Surrogate-model predictions for materials that may not exist:

Task: estimate the ML model of the study of a defect (r2SCAN, against HSE06's band edges, with one trapped carrier's self-interaction removed) result for Ni_N in monoclinic TiAlCaN3 (Cc, No. 9) (remark: further charges may be stable).
Answer: defect formation energy E_f (EF at midgap, most favorable chemical potentials) 2.69 eV

Task: estimate the ML-DFT (r2SCAN) result for triclinic Rh3NpK12O32 (P1, No. 1).
Answer: formation energy -1.16 eV per atom

Task: estimate the ML-DFT (r2SCAN) result for Al7TcHf8O28 (R3).
Answer: G-modulus 110 GPa

Task: estimate the ML-hybrid DFT (HSE06) result for monoclinic ordered KMg0.5Cd0.5F3 (P2_1/c, No. 14).
Answer: estimated VBM–CBM gap 7.16 eV

Task: estimate the ML-DFT (r2SCAN) result for tetragonal K4UO10As2 (P4_2/nmc, No. 137).
Answer: static relative permittivity 8.5

Q: What does ML-r2SCAN+rVV10 give for amorphous 96.9CaO·3.1Nb2O5 (remark: a learned potential made the glass)?
A: The E is 70 GPa.

Task: estimate the ML-r2SCAN+rVV10 result for cubic GdKCs2Br6 (Fm-3m, No. 225).
Answer: hole effective mass 2.40 m_0

Task: estimate the ML-r2SCAN+rVV10, quasi-harmonic to first order result for monoclinic C5H6N3NaO7 (P2_1/m, No. 11).
Answer: average linear CTE at 300 K (r2SCAN) 24.3 ppm/°C

Q: What does ML-HSE06 + spin-orbit coupling give for the In0.9375Ga0.0625As0.9375Sb0.0625/Al0.25In0.75As heterojunction (substrate: GaAs(110)) (remark: this method failed a lab check)?
A: The valence band lineup (In0.9375Ga0.0625As0.9375Sb0.0625 measured from In0.75Al0.25As) is 0.31 eV.

Q: What does ML-r2SCAN+rVV10 give for K9TiIn7Bi7Te4Au9 (P312)?
A: The estimated VBM–CBM gap is 0.33 eV.

Q: What does ML-DFT (r2SCAN) give for rhombohedral Be27TeS26 (R3m, No. 160)?
A: The formation energy is -1.18 eV per atom.

Task: estimate the ML-DFT (r2SCAN) result for the (110) face of cubic Co3S4 (Pm-3m, No. 221).
Answer: surface energy γ 0.95 J m-2

Task: estimate the ML-DFT (r2SCAN) result for CsAcZnSe3 (Cmcm).
Answer: hole effective mass 1.26 m_0

Task: estimate the ML-HSE06 on a learned potential's paths result for O migration by the vacancy mechanism in Gd2OSe2 (P4/nmm) (charge: -2, path: the easiest).
Answer: activation barrier for hopping 1.12 eV

Q: What does ML-r2SCAN+rVV10 give for a-Si0.57Mg0.36Ca0.07O1.065N0.336 (remark: a learned potential made the glass)?
A: The E is 117 GPa.

Task: estimate the ML-r2SCAN+rVV10 result for C8H8CuN4NaO2Se4 (P21/c).
Answer: estimated VBM–CBM gap 0.60 eV

Q: What does ML-hybrid DFT (HSE06) give for orthorhombic AlNi2BiO6 (Pna2_1, No. 33)?
A: The ε_inf is 5.02.

Task: estimate the ML-HSE06+D3 result for tetragonal BeHg3Se4 (I-42m, No. 121).
Answer: estimated VBM–CBM gap 0.84 eV

Task: estimate the ML-r2SCAN+rVV10 result for the (321) face of tetragonal CdP2 (I4_122, No. 98).
Answer: surface energy γ 0.86 J m-2

Task: estimate the ML-r2SCAN+rVV10 with HSE06 band edges result for the monolayer antimonene/NiSi2(111) interface (remark: this method failed a lab check).
Answer: electron Schottky barrier 0.89 eV

Q: What does ML-DFT (r2SCAN) give for a crystalline Cd3Zr electrode on a-Al2O3 (remark: a learned potential made the glass; this method failed a lab check)?
A: The eWF is 3.79 eV.

Q: What does ML-r2SCAN+rVV10 give for a P6_3/mmc NiSb(0001)/P6/mmm YCo5(0001) stack (remark: this method failed a lab check)?
A: The work of separation (WoS) is 4.05 J m-2.

Task: estimate the ML-r2SCAN with HSE06 band edges result for Nb_Zr in monoclinic Zr3O3N2 (Cm, No. 8) (remark: further charges may be stable).
Answer: E(0/1-) - E_VBM 3.41 eV

Q: What does ML-DFT (r2SCAN) give for monoclinic In2ZnCu2S5 (Cm, No. 8)?
A: The ε∞ (r2SCAN) is 8.1.

Q: What does ML-DFT (r2SCAN) give for a neutral Bi vacancy in Mn2Pt9Bi (P4/mmm) (Bi-rich)?
A: The E_f is 1.28 eV.

Q: What does ML-r2SCAN and HSE06 give for monoclinic PbSrN2 (C2/m, No. 12)?
A: The static relative permittivity is 17.8.

Task: estimate the ML-G0W0 with spin-orbit coupling result for monoclinic Ga12Zn2Be11Se3S21 (C2/m, No. 12).
Answer: estimated VBM–CBM gap 2.92 eV

Task: estimate the ML-DFT (r2SCAN) result for AgCuCdSnTe4 (I-4).
Answer: average lattice thermal conductivity κL at 300 K without isotope scattering (Boltzmann transport equation, r2SCAN) 2.43 W m-1 K-1

Q: What does ML-DFT (r2SCAN) give for the (100) face of monoclinic Li2Se (C2/m, No. 12)?
A: The surface energy γ is 0.31 J m-2.

Task: estimate the ML-DFT (r2SCAN) result for amorphous 64.2SiO2·30.5MgO·5.3Ta2O5 (remark: a learned potential made the glass).
Answer: energy of formation (E_form) -2.91 eV per atom

Q: What does ML-r2SCAN+rVV10 give for trigonal Cr2BaS4 (P-3m1, No. 164)?
A: The formation energy is -1.37 eV per atom.

Q: What does ML-hybrid DFT (HSE06) give for O_F in rhombohedral PtZnF6 (R-3, No. 148) (remark: further charges may be stable)?
A: The E(1+/0) - E_VBM is 0.53 eV.